Compound & Symmetry & Method & High-frequency dielectric constant \\
\hline
monoclinic ordered Ba$_{0.5}$Sr$_{0.5}$Hf$_{0.5}$Zr$_{0.5}$O$_{3}$ & P2$_{1}$, #4 & ML-r2SCAN meta-GGA & 4.32 \\